# ML estimates (not first-principles results)

ML-r²SCAN predicts that PtMn2In6 [Immm] has a formation energy of -0.20 eV per atom. ML-r²SCAN gives the amorphous HfO2/crystalline Zr3ScC4 interface, with 2 O/nm² at the interface (remark: a learned potential made the glass) a unrelaxed work of separation of 3.85 J/m². ML-r²SCAN gives Ga2SrO4 [Pmn2_1, no. 31] a hole mass of 8.1 m_e. ML-r²SCAN+U predicts that the (0 0 1) surface of Zn2Sb2O7 [C2/m, no. 12] has a surface energy of 0.79 J/m². ML-r²SCAN with HSE06 band edges predicts that a N_{O} center in PdLa2BaO5 [P4/mbm, no. 127] (in the growth that favours it most) (remark: further charges may be stable) has a formation energy with Fermi level in mid gap of 3.04 eV. ML-r²SCANh gives Cd8PbAg16Ge7S32 [P1, no. 1] a static dielectric constant of 9.9. ML-r²SCAN gives a dilute Si solute in Zr [P63/mmc] a heat of solution from its element of -0.98 eV. ML-r²SCAN with HSE06's shift gives glassy Ge43P11Se46 (remark: a learned potential made the glass; this method failed a lab check) a predicted Tauc gap of 0.86 eV. ML-r²SCAN+rVV10 with HSE06 band edges predicts that a N_{S} center in InS [R3m, no. 160] (remark: further charges may be stable) has a transition level above valence band (0/-1) of 0.57 eV. an ML model of the study of a defect (r²SCAN+rVV10, against HSE06's band edges) gives an Er_{Pt} center in SnPtO3 [R-3, no. 148] (remark: further charges may be stable) a defect's formation energy in mid-gap, under the growth that favours it of 1.96 eV. ML-r²SCAN predicts that OsScSbO6 [P-31c, no. 163] has a mean electron effective mass of 3.6 electron masses. ML-r²SCAN+rVV10 with HSE06 band edges predicts that Cd(0001) on CaWO4(001) (scheelite structure) has an electron barrier of 0.90 eV. ML-r²SCAN predicts that the (1 0 0) surface of Ti3Mg2O8 [P4_332, no. 212] has an ionization potential of 6.95 eV. ML-r²SCAN+rVV10 predicts that 1L-SnSe2 supported on Ga(010) has a unrelaxed work of separation of 4.60 J/m². ML-r²SCAN predicts that Li12Cr3CoH8O8 [Amm2] has an electronic permittivity of 3.87. ML-r²SCAN+rVV10 predicts that amorphous Co66Al27Ge7 oxide (remark: a learned potential made the glass) has a Young's modulus of 118 GPa.